To the reader: each result here is what a machine-learned model estimates the named functional would give, not a calculation or measurement. Some random noise has been added.

The binding energy (positive if they attract) (between neutral defects) obtained with ML-estimated DFT-HSE06 for the niobium–palladium complex (Nbᵢ–Pdᵢ) in zincblende Si₀.₅Ge₀.₅ (ordered mixed crystal) is 1.23 eV.
Based on ML-estimated DFT-r2SCAN, the dopant segregation energy (positive if the dopant prefers the semiconductor interior to every interface site) for the vanadium interstitial at the boundary between Si(001) and a film of a-Mg0.8Al0.2O1.1 (remark: an idealized interface; a learned potential made the glass) is estimated at 0.6 eV.
The entry for interstitial gold attached to a vacancy decorated with two Ga on adjacent substitutional sites in diamond cubic Si (Fd-3m) (remark: all defects neutral) records the ML-estimated DFT-HSE06 stepwise interstitial binding energy as about 4.95 eV.
With the ML-estimated DFT-r2SCAN functional, the segregation energy (final minus initial energy as the dopant leaves the semiconductor interior for the best interface site) for arsenic occupying one Si site at the interface of ScNi on Si(001) (remark: an idealized interface) works out to -1.4 eV.
